Calculated results with some random noise added

diamond-cubic Ge, Sb substitutional paired with F in an interstitial position / approximate HSE06 hybrid DFT / E_b for Fermi energy at the conduction band edge (positive means attraction) 0.38 eV
4H-CSi, B-on-C substitution paired with a vacancy on the C sublattice / approximate HSE06 hybrid DFT / E_b for B(C)[−1] + V(C)[+1] → (B(C)–V(C))[0] (positive means attraction) 0.58 eV
rutile GeO2 (space group P42/mnm, no. 136), Sb-on-Ge substitution paired with a Si-on-Ge substitution / approximate HSE06 hybrid DFT / E_b for Sb(Ge)[+1] + Si(Ge)[0] → (Sb(Ge)–Si(Ge))[+1] (positive means attraction) -0.15 eV
monoclinic O2Zr (space group P21/c, no. 14), Ga-on-Zr substitution paired with an Y-on-Zr substitution / approximate HSE06 hybrid DFT / E_b for Ga(Zr)[−1] + Y(Zr)[−1] → (Ga(Zr)–Y(Zr))[−2] (positive means attraction) 0.16 eV
α-quartz O2Si, P-on-Si substitution paired with the O self-interstitial / approximate HSE06 hybrid DFT / donor level (+1/0) above E_v 2.98 eV
diamond cubic Si, As substitutional paired with C in an interstitial position / approximate HSE06 hybrid DFT / E_b for neutral defects (positive means attraction) 0.82 eV
HfO4Zr (space group Pc, no. 7), F-on-O substitution paired with a vacancy on the Zr sublattice, alloy with ordered site occupancy / approximate HSE06 hybrid DFT (remark: F_O–v_Zr can rearrange into a lower defect; v_Zr can rearrange into a lower defect) / E_b for F(O)[+1] + V(Zr)[−2] → (F(O)–V(Zr))[−1] (positive means attraction) 1.34 eV
Al2O3 (space group C2/m, no. 12), diffusion of interstitial H, θ-phase, +1 charge state / approximate HSE06 hybrid DFT / migration energy barrier along the [0 1 0] direction 0.05 eV
m-HfO2, Mg-on-Hf substitution paired with Li in an interstitial position / approximate HSE06 hybrid DFT (remark: the host may rearrange around Mg_Hf–Li_i(+1)) / E_b for Mg(Hf)[0] + Li(i)[+1] → (Mg(Hf)–Li(i))[+1] (positive means attraction) 0.46 eV
O3SrTi (space group I4/mcm, no. 140), Cl–vacancy pair moving on the O sublattice, tetragonal, +3 charge state / approximate r2SCAN meta-GGA (remark: The guest and the vacancy have formal charges of one sign, so they may repel, and be kept together only by the definition) / three-dimensional migration energy 0.18 eV
wurtzite AlN, Mg-on-Al substitution paired with a vacancy on the N sublattice / approximate HSE06 hybrid DFT / double donor level (+2/+1) above E_v 1.42 eV
ZrSiO4 (space group I41/amd), P on Si's site next to a vacancy of O / approximate HSE06 hybrid DFT / E_b for Fermi energy at mid-gap (positive means attraction) 0.74 eV
InGaZnO4 (space group P2/m), Sn on Ga's site next to a vacancy of Zn, an ordered alloy / approximate HSE06 hybrid DFT (remark: the host may rearrange around v_Zn(0)) / E_b for neutral defects (positive means attraction) 2.73 eV
TiO2 (space group P42/mnm), Sr migration by the vacancy mechanism, rutile, on Ti's site, paired with a vacancy of Ti, charge -6 / approximate HSE06 hybrid DFT (remark: The guest and the vacancy have formal charges of one sign, so they may repel, and be kept together only by the definition) / three-dimensional migration energy 1.97 eV
wurtzite OZn (space group P63mc, no. 186), vacancy on the Zn sublattice paired with H in an interstitial position / approximate HSE06 hybrid DFT / acceptor level (0/−1) above E_v 0.23 eV
wurtzite GaN (space group P63mc, no. 186), C-on-Ga substitution paired with a Mg-on-Ga substitution / approximate HSE06 hybrid DFT / E_b for C(Ga)[+2] + Mg(Ga)[−1] → (C(Ga)–Mg(Ga))[+1] (positive means attraction) 1.07 eV
2H-WS2 (space group P63/mmc), Cl on S's site next to a vacancy of W / approximate HSE06 hybrid DFT / acceptor level (0/−1) above E_v 0.19 eV
alpha-CaF2, La-on-Ca substitution paired with a vacancy on the Ca sublattice / approximate HSE06 hybrid DFT / E_b for Fermi energy at mid-gap (positive means attraction) 0.7 eV
GaSb (space group F-43m), Hf migration by the interstitial mechanism, zinc-blende, charge +2, unpaired electrons: 2 / approximate r2SCAN meta-GGA (remark: If the spin changes on the way, to 0 unpaired electrons, the barrier in r2SCAN could be as low as 1.38 eV) / three-dimensional migration energy 1.81 eV
monoclinic Ga2O3, F-on-O substitution paired with a vacancy on the O sublattice / approximate HSE06 hybrid DFT / E_b for neutral defects (positive means attraction) 0.02 eV
hafnon (HfO4Si), N-on-O substitution paired with a Si-on-Hf antisite / approximate HSE06 hybrid DFT / transition level (+3/+1) above E_v 1.63 eV
ZB InP, Zn-on-In substitution paired with a vacancy on the P sublattice / approximate HSE06 hybrid DFT / E_b for Zn(In)[−1] + V(P)[+1] → (Zn(In)–V(P))[0] (positive means attraction) 0.66 eV
In2O3 (space group Ia-3, no. 206), diffusion of interstitial Be, bixbyite, +2 charge state / approximate r2SCAN meta-GGA / three-dimensional migration energy 1.19 eV
Al (space group Fm-3m), Mg migration by the vacancy mechanism, fcc, on Al's site, paired with a vacancy of Al / approximate r2SCAN meta-GGA / three-dimensional migration energy 0.86 eV